Estimates from a network trained on simulations (not first-principles results)

| compound | symmetry | method | result |
|---|---|---|---|
| ZnRh2PbO6 | C2/c | ML-r²SCAN | F_vib including zero-point energy at 298 K 35 meV/atom |
| Ag1 Bi1 F6 Pd1 | P42nm | ML-r²SCAN | universal anisotropy index (5G_V/GR + KV/KR − 6) 5.4 |